# Output of a DFT surrogate for real and hypothetical materials (not calculations)

Calculations on glassy Si0.46Sr0.42La0.12O1.52 with an ML model of a learned potential yield a mass density ρm of 3.90 g/cm3.
With an ML model of a learned potential, we obtain for glassy SiSrOxNy (Si:Sr = 63:37, O:N = 73:27) a mass density ρm of 3.41 g/cm3.
With an ML model of a learned potential, we obtain for glassy SiSrOxNy (Si:Sr = 83:17, O:N = 86:14) a mass density ρm of 2.77 g/cm3.
With an ML model of a learned potential, we obtain for glassy SiYOxNy (Si:Y = 82:18, O:N = 61:39) a mass density ρm of 3.15 g/cm3.
With an ML model of a learned potential, we obtain for amorphous Si60Y23Ta17 oxide a mass density ρm of 3.82 g/cm3.
With an ML model of a learned potential, we obtain for glassy Si0.81Al0.19O1.905 a mass density ρm of 2.25 g/cm3.
With an ML model of a learned potential, we obtain for glassy Ga0.22As0.44Sb0.34 a mass density ρm of 5.27 g/cm3.
Calculations on glassy Si0.8Al0.2O1.9 with an ML model of a learned potential yield a mass density ρm of 2.25 g/cm3.
With an ML model of a learned potential, we obtain for glassy Ge0.13As0.55Se0.22S0.1 a mass density ρm of 4.23 g/cm3.
With an ML model of a learned potential, we obtain for glassy SiYAlOxNy (Si:Y:Al = 56:38:6, O:N = 88:12) a mass density ρm of 3.60 g/cm3.
Calculations on glassy Ge0.22Sb0.12S0.66 with an ML model of a learned potential yield a mass density ρm of 2.94 g/cm3.
With an ML model of a learned potential, we obtain for glassy Ge0.22Te0.68Se0.1 a mass density ρm of 5.20 g/cm3.
Calculations on glassy Si0.11Sb0.2S0.69 with an ML model of a learned potential yield a mass density ρm of 2.94 g/cm3.
Calculations on amorphous As79Al15Ti6 oxide with an ML model of a learned potential yield a mass density ρm of 3.40 g/cm3.
Calculations on glassy Ga0.08Si0.13Se0.79 with an ML model of a learned potential yield a mass density ρm of 3.80 g/cm3.
With an ML model of a learned potential, we obtain for amorphous Mg54Al33Sc13 oxynitride with 20% N a mass density ρm of 3.05 g/cm3.
Calculations on glassy Ga0.11Sb0.39Se0.5 with an ML model of a learned potential yield a mass density ρm of 5.29 g/cm3.
Calculations on amorphous Si45Mg25Al22Ta8 oxide with an ML model of a learned potential yield a mass density ρm of 3.06 g/cm3.
Calculations on glassy Ge0.34Si0.14Se0.35S0.17 with an ML model of a learned potential yield a mass density ρm of 3.71 g/cm3.
With an ML model of a learned potential, we obtain for glassy Ga0.08As0.2Se0.72 a mass density ρm of 4.30 g/cm3.
With an ML model of a learned potential, we obtain for glassy Ge0.23As0.09Se0.68 a mass density ρm of 3.95 g/cm3.
With an ML model of a learned potential, we obtain for glassy Si0.63Al0.37O1.815 a mass density ρm of 2.36 g/cm3.
With an ML model of a learned potential, we obtain for glassy Sb0.23Te0.34Se0.43 a mass density ρm of 5.42 g/cm3.
Calculations on glassy Ga0.15Ge0.4Sb0.45 with an ML model of a learned potential yield a mass density ρm of 5.32 g/cm3.